Surrogate-model predictions

With ML-estimated HSE06, we obtain for Fe on Hf's site next to Nb on Hf's site in monoclinic HfO2 in P21/c (remark: shallow levels aren't counted) a (+1/0) donor level above the valence band of 0.9 eV.